README: all listed values are machine-learned estimates of what the stated method would give and should not be cited as calculations or measurements. Some random noise has been added.

For gallium at a site normally held by Mo and boron at a site normally held by Mo in adjacent positions in the single-layer MoSe2 lattice, ML-DFT-HSE06 gives the pair binding energy (neutral charge states, negative if unbound) as about 1.48 eV.
The short answer is that the ML-DFT-r2SCAN work of separation (relaxed separated slabs minus the joined interface, per unit area, with the impurity on its preferred side) for an overlayer of Cu(111) on Y2O3(110) with 8.8e14 atoms/cm² of carbon at the buried interface (remark: not checked against measurements) is 0.82 J m⁻².
Note on an overlayer of CuZn(110) on N-ended tungsten carbide-structured TaN(0001) with 1/4 ML of hydrogen at the buried interface (remark: not checked against measurements): relaxed interfacial work of separation with ML-DFT-r2SCAN is 1.2 J m⁻².
Entry for the interface between Nb(110) and Ru-ended RuSi(111) containing hydrogen at a coverage of 0.80 ML (remark: not checked against measurements): ML-DFT-r2SCAN relaxed work of separation = about 2.7 J m⁻².
Modelling boron occupying one Si site at the Si(111) face beneath a layer of Gd5Si3 (relaxed from COD 1533596) (remark: an idealized interface) with ML-DFT-r2SCAN, one finds that the dopant segregation energy (best interface site relative to the semiconductor interior, negative if the interface is preferred) is -0.9 eV.
Based on ML-DFT-HSE06, the complex binding energy (positive if bound) for neutral pair from neutral constituents for a vacancy of F next to interstitial Mo in CaF2 (Fm-3m) is estimated at about 0.9 eV.
As for Pd(111) in contact with Mo2C(101) across an interface containing a sheet density of 1.4e15 magnesium atoms per cm² (remark: not checked against measurements), the relaxed interfacial work of separation with ML-DFT-r2SCAN comes out at about 2.9 J m⁻².
The ML-DFT-HSE06 number for the sequential binding energy (energy with which the preformed neutral cluster holds one further neutral interstitial) of the Sn3V complex in diamond cubic silicon (Fd3̄m, cubic) with tungsten at an interstitial site attached is 2.50 eV.
